Properties predicted by machine learning for known or invented materials (not simulated directly)

Calculations on a Ru(0001) coating on ZnAl$_{2}$O$_{4}$(001) with ML-r²SCAN+rVV10 yield a spacing of 2.18 Å.

Calculations on an In(101) coating on VC(110) with ML-r²SCAN+rVV10 yield a spacing of 2.08 Å.

With ML-r²SCAN+rVV10, we obtain for a CuPd(110) coating on WSi$_{2}$(001) a spacing of 1.82 Å.

With ML-r²SCAN+rVV10, we obtain for a Cu(111) coating on corundum-type In$_{2}$O$_{3}$(11−20) a spacing of 1.56 Å.

Calculations on a Nb(110) coating on Mo-terminated MoB$_{2}$(0001) with ML-r²SCAN+rVV10 yield a spacing of 2.35 Å.

Calculations on an Os(0001) coating on B-terminated Ta$_{2}$B(001) with ML-r²SCAN+rVV10 yield a spacing of 1.54 Å.

With ML-r²SCAN+rVV10, we obtain for a NiAl(110) coating on MgAl$_{2}$O$_{4}$(001) a spacing of 2.40 Å.

With ML-r²SCAN+rVV10, we obtain for TiN(001) on CoSi(001) (FeSi structure) a spacing of 1.99 Å.